ML-r²SCAN+D3 gives melt-quenched amorphous Ge–Si–As–Se (10 at.% Ge, 12 at.% Si, 15 at.% As and 63 at.% Se) (remark: a learned potential made the glass) a formation energy of -0.20 eV/atom.

ML-r²SCAN+D3 gives melt-quenched amorphous Si–As–Sb–S (10 at.% Si, 23 at.% As, 13 at.% Sb and 54 at.% S) (remark: a learned potential made the glass) a formation energy of -0.26 eV/atom.

ML-r2SCAN meta-GGA gives amorphous Se56La29Y15 oxide (remark: a learned potential made the glass) a formation energy of -2.38 eV/atom.

ML-r²SCAN+D3 predicts that melt-quenched amorphous As–Te–Se (57 at.% As, 6 at.% Te and 37 at.% Se) (remark: a learned potential made the glass) has a formation energy of 0.05 eV/atom.

ML-r2SCAN meta-GGA gives melt-quenched amorphous Si-Y-O-N (cation ratio Si:Y = 77:23, N/(N+O) = 0.09) (remark: a learned potential made the glass) a formation energy of -2.91 eV/atom.

ML-r²SCAN+D3 predicts that melt-quenched amorphous Ga–As–Se–O (12 at.% Ga, 5 at.% As, 69 at.% Se and 14 at.% O) (remark: a learned potential made the glass) has a formation energy of -0.30 eV/atom.

ML-r²SCAN+D3 predicts that melt-quenched amorphous Ge–Si–As–Te (12 at.% Ge, 7 at.% Si, 45 at.% As and 36 at.% Te) (remark: a learned potential made the glass) has a formation energy of 0.08 eV/atom.

ML-r2SCAN meta-GGA gives amorphous Y60Si22Mg18 oxide (remark: a learned potential made the glass) a formation energy of -3.44 eV/atom.

ML-r2SCAN meta-GGA gives melt-quenched amorphous Si-Y-Al-O-N (cation ratio Si:Y:Al = 49:26:25, N/(N+O) = 0.39) (remark: a learned potential made the glass) a formation energy of -2.43 eV/atom.

ML-r²SCAN+D3 gives melt-quenched amorphous Ga–Ge–As–Sb (16 at.% Ga, 54 at.% Ge, 18 at.% As and 12 at.% Sb) (remark: a learned potential made the glass) a formation energy of -0.15 eV/atom.

ML-r²SCAN+D3 predicts that melt-quenched amorphous Ge–Si–Se (17 at.% Ge, 15 at.% Si and 68 at.% Se) (remark: a learned potential made the glass) has a formation energy of -0.27 eV/atom.

ML-r²SCAN+D3 predicts that melt-quenched amorphous Ge–Sb–S (31 at.% Ge, 21 at.% Sb and 48 at.% S) (remark: a learned potential made the glass) has a formation energy of -0.14 eV/atom.

ML-r²SCAN+D3 predicts that amorphous Ga49Si23As28 (remark: a learned potential made the glass) has a formation energy of -0.43 eV/atom.

ML-r²SCAN+D3 gives melt-quenched amorphous Ta–As–S (10 at.% Ta, 11 at.% As and 79 at.% S) (remark: a learned potential made the glass) a formation energy of -0.17 eV/atom.

ML-r²SCAN+D3 predicts that melt-quenched amorphous Si–As–Te–Se (14 at.% Si, 17 at.% As, 57 at.% Te and 12 at.% Se) (remark: a learned potential made the glass) has a formation energy of 0.02 eV/atom.

ML-r2SCAN meta-GGA gives melt-quenched amorphous aluminum scandium gallium oxide (Sc/(Al+Sc+Ga) = 0.17, Ga/(Al+Sc+Ga) = 0.07) (remark: a learned potential made the glass) a formation energy of -3.15 eV/atom.

ML-r2SCAN meta-GGA predicts that melt-quenched amorphous Sr-Si-O-N (cation ratio Sr:Si = 64:36, N/(N+O) = 0.21) (remark: a learned potential made the glass) has a formation energy of -2.69 eV/atom.

ML-r2SCAN meta-GGA predicts that amorphous Si58Ta26Al8Ti8 oxide (remark: a learned potential made the glass) has a formation energy of -2.95 eV/atom.

ML-r²SCAN+D3 predicts that melt-quenched amorphous Ga–As–Sb–Se (11 at.% Ga, 12 at.% As, 18 at.% Sb and 59 at.% Se) (remark: a learned potential made the glass) has a formation energy of -0.25 eV/atom.

ML-r²SCAN+D3 gives melt-quenched amorphous Si–As–Sb–Te (14 at.% Si, 11 at.% As, 42 at.% Sb and 33 at.% Te) (remark: a learned potential made the glass) a formation energy of 0.05 eV/atom.

ML-r2SCAN meta-GGA gives melt-quenched amorphous Si-Al-O-N (cation ratio Si:Al = 69:31, N/(N+O) = 0.17) (remark: a learned potential made the glass) a formation energy of -2.59 eV/atom.

ML-r²SCAN+D3 gives amorphous As26S21Te41Se12 (remark: a learned potential made the glass) a formation energy of 0.05 eV/atom.

ML-r2SCAN meta-GGA gives amorphous Si54Sc26Y20 oxide (remark: a learned potential made the glass) a formation energy of -3.29 eV/atom.

ML-r²SCAN+D3 predicts that amorphous Ge29Si16Sb8S47 (remark: a learned potential made the glass) has a formation energy of -0.29 eV/atom.